Surrogate-model predictions for real and hypothetical materials (not first-principles results):

When LiV$_3$CdAs$_4$O$_{13}$ (space group R$\bar{3}$, #148) (300 K) is calculated with ML-r²SCAN+U, the ω at 50% κ$_{ph}$ accumulation is 45.3 1/cm.
When LiMo$_6$Sr$_8$ (space group R$\bar{3}$, #148) is calculated with ML-r2SCAN meta-GGA, the root-mean-square Fermi velocity is 2.15 ×10⁵ m/s.
When Ni$_2$InSnO$_6$ (space group R3, #146) is calculated with ML-r²SCAN+U, the ρ·λ is 46.5 ×10⁻¹⁶ Ω m².
We ran ML-r2SCAN meta-GGA on NaGdRu$_3$Co$_2$As (space group P4/nmm, #129) and found that its magnitude of the spin polarization at the Fermi level is 15.5 %.